Formula & Space group & Method & Result \\
\hline
La$_6$Ga$_3$Pd$_5$Rh$_3$Au$_3$ & P2$_1$/m, monoclinic & ML-r2SCAN & plasma frequency 2.47 eV \\
Sc$_2$Ir & Cmcm, orthorhombic & ML-r2SCAN & plasma frequency 3.23 eV \\
HfRe$_3$P$_2$ & P-6m2, hexagonal & ML-r2SCAN, from the Fermi surface & mean plasma frequency 3.21 eV \\
HfMoP$_2$ & R-3m, rhombohedral & ML-r2SCAN & plasma energy in r2SCAN 4.95 eV \\
MgCo3Ge2 & P6/mmm & ML-r2SCAN & plasma frequency 3.36 eV \\
Mo$_2$Pd$_4$Pt$_3$ & P-1, triclinic & ML-r2SCAN & plasma frequency 3.42 eV \\
Cr$_2$Fe$_3$Co$_2$CuSb$_6$ & P3m1, trigonal & ML-r2SCAN & plasma frequency 2.65 eV \\
Ho2Cr17B6C3 & C2/m & ML-r2SCAN & plasma frequency 1.59 eV \\
ScPt3Al2 & P63/mmc & ML-r2SCAN, from the Fermi surface & mean plasma frequency 4.62 eV \\
Zr$_2$Zn$_3$FeIr$_2$W & I4/mmm, tetragonal & ML-r2SCAN & plasma frequency 2.55 eV \\
Rh$_3$Cu$_4$ & R-3m, rhombohedral & ML-r2SCAN & plasma frequency 5.60 eV \\
Ba$_2$PdAu & Fm-3m, cubic & ML-r2SCAN & plasma frequency 4.57 eV \\
Ti$_3$Al$_3$Fe$_{13}$Cu$_{13}$ & P4/mmm, tetragonal & ML-r2SCAN & plasma frequency 3.73 eV \\
Mg$_5$InGa$_2$ & I4/mcm, tetragonal & ML-r2SCAN & plasma frequency 5.27 eV \\
Sr3CaGa2 & Fmmm & ML-r2SCAN & plasma frequency 2.59 eV \\
Mg$_3$RuO$_6$ & P2$_1$/c, monoclinic & ML-r2SCAN & plasma frequency 0.94 eV \\
BaMgAu$_2$Ga & I-4m2, tetragonal & ML-r2SCAN & plasma frequency 4.69 eV \\
Co$_2$ZrGe & Fm-3m, cubic & ML-r2SCAN & plasma frequency 3.18 eV \\
Hf$_2$FeV & Amm2, orthorhombic & ML-r2SCAN & plasma frequency 2.23 eV \\
V$_2$Ir$_9$Al & P4/mmm, tetragonal & ML-r2SCAN & plasma frequency 4.60 eV \\
NdV$_8$Zn$_{13}$Ga$_6$ & P-6m2, hexagonal & ML-r2SCAN & plasma frequency 1.72 eV \\
BaPt2Cd4 & P42/mnm & ML-r2SCAN & plasma frequency 4.61 eV \\
CaAuIn$_3$ & I4mm, tetragonal & ML-r2SCAN & plasma frequency 5.52 eV \\
Ca$_2$Ir$_9$Sn & R-3m, rhombohedral & ML-r2SCAN & plasma frequency 3.12 eV \\